Note: every value here is a machine-learned estimate of the named method's result; none was calculated or measured. Some random noise has been added.

The ML-hybrid DFT (HSE06) result for the Eb for neutral pair from neutral constituents (energy cost of separating the pair) of a Sb–Sb defect pair (Sb_O–Sb_O) in zinc oxide (ZnO) is 1.3 eV.
For a system consisting of the phosphorus–titanium complex (P_O–Ti_i) in C-type yttria, the ML-hybrid DFT (HSE06) association energy (neutral defects, energy released on pairing) is 4.5 eV.
The ML-DFT (r2SCAN) value of the segregation energy per dopant atom for interstitial Nb at the buried interface of Ni$_{3}$Ge-covered SiGe(100) (remark: an idealized interface) is about -2.1 eV.
Method: ML-hybrid DFT (HSE06); property: binding energy (positive if they attract) (between neutral defects); structure: Si on Cd's site next to interstitial O in zinc-blende CdTe (F-43m); value: 3.21 eV.
Density functional theory with ML-DFT (r2SCAN) puts the interface segregation energy (referenced to the dopant inside the semiconductor, negative if the best interface site attracts it) for As substituting for Si at the plane of contact between Ga and Si(111) (remark: an idealized interface) at -1.35 eV.
With the ML-hybrid DFT (HSE06) functional, the association energy for neutral pair from neutral constituents (positive if bound) for a defect pair of nitrogen incorporated on the germanium sublattice and palladium incorporated on the germanium sublattice (N_Ge–Pd_Ge) in zinc-blende SiGe (an ordered alloy) works out to 1.2 eV.
ML-DFT (r2SCAN) predicts the relaxed work of separation (impurity left on the energetically preferred surface) for ZrC(001) (rock salt type) covered first with a sheet density of 8.3e14 Zr atoms per cm² and then with Al$_{3}$Sc(111) (remark: not checked against measurements) to be 2.55 J/m².
Note on C on Ge's site next to interstitial Mo in diamond-cubic Ge (Fd-3m): pair binding energy for neutral pair from neutral constituents (energy cost of separating the pair) with ML-hybrid DFT (HSE06) is about 1.7 eV.
The ML-hybrid DFT (HSE06) number for the binding energy (neutral pair relative to its separate neutral parts, positive if bound) of one F atom adsorbed on the sheet adjacent to one Sc atom adsorbed on the sheet in 1L-WS$_{2}$ is 5.1 eV.
Note that the ML-hybrid DFT (HSE06) binding energy (positive if they attract) (between neutral defects) for Zn_Ge–Cl_i in α-Ge is 0.9 eV.
We report the ML-r²SCAN+rVV10 relaxed work of separation for the Ni(111)/PtCoO$_{2}$(01$\bar{1}$2) (delafossite type) junction incorporating F at 4.3 atoms per nm² (remark: this method has passed no lab check, and failed one on pairs that react) as 1.8 J/m².
Here the pair stabilization energy (energy saved by combining two neutral defects into a neutral complex) for one Te atom in place of a host Se atom in the first coordination shell of Zn substituting for Mo in 1L-MoSe$_{2}$ is given by ML-hybrid DFT (HSE06) as about 0.3 eV.
Method: ML-DFT (r2SCAN); property: interfacial work of separation (both surfaces relaxed, impurity retained by the one that binds it more strongly); structure: Ti(0001) in contact with VSi-ended V$_{3}$Si(001) (A15 type) across an interface containing 12.8 H atoms per square nanometre (remark: not checked against measurements); value: 3.0 J/m².
Q: What is the ML-hybrid DFT (HSE06) association energy (neutral defects, positive if bound) for Ni on In's site next to interstitial Ta in zinc-blende InP (F-43m)? A: about 2.1 eV.
At the ML-hybrid DFT (HSE06) level, the complex binding energy (neutral pair from neutral constituents, isolated defects minus complex) for a substitutional indium atom adjacent to a substitutional gold atom (In_Ge–Au_Ge) in α-germanium is 0.2 eV.
The ML-hybrid DFT (HSE06) data give the binding energy (positive if they attract) (between neutral defects) for the (Na_Sn + H_O) complex in rutile tin dioxide (#136) as 2.14 eV.
